Estimated by a model fitted to DFT

Task: estimate the ML-predicted r2SCAN+rVV10 result for rhombohedral Ni3S2(01-12) covered by TaN(10-11) [P-6m2].
Answer: work of separation 3.8 J/m²

Task: estimate the ML-predicted r2SCAN+rVV10 result for Pm-3m Cu3Au(100) on Imm2 Cu2GeTe3(101).
Answer: work of separation 1.8 J/m²

Q: What does ML-predicted r2SCAN+rVV10 give for hexagonal GdInO3(10-10) covered by cubic antiperovskite Na3OCl(100)?
A: The work of separation is 2.1 J/m².

Q: What does ML-predicted r2SCAN+rVV10 give for cubic CoCr2O4(110) covered by face-centered cubic Au(110) (remark: this method failed a lab check: work of separation)?
A: The work of separation is 1.2 J/m².

Task: estimate the ML-predicted r2SCAN+rVV10 result for P213 CoSi(111) on R-3m RbLaO2(0001) (remark: this method failed a lab check: work of separation).
Answer: work of separation 0.7 J/m²

Q: What does ML-predicted r2SCAN+rVV10 give for wurtzite-stannite Cu2CdSiSe4(010) covered by tetragonal Hf2Si(101) (remark: this method failed a lab check: work of separation)?
A: The work of separation is 1.8 J/m².

Q: What does ML-predicted r2SCAN+rVV10 give for L12 ThRh3(110) covered by cubic Ti2C(100)?
A: The work of separation is 4.8 J/m².

Task: estimate the ML-predicted r2SCAN+rVV10 result for hexagonal InGaO3(0001) covered by tetragonal AlInAs2(112) [zincblende (110)].
Answer: work of separation 1.7 J/m²